Estimated by a model fitted to DFT

Crystal  Case  Method  Neutral binding energy [eV]
baddeleyite-type HfO2  I_O-Y_Hf pair  estimated HSE06  5.31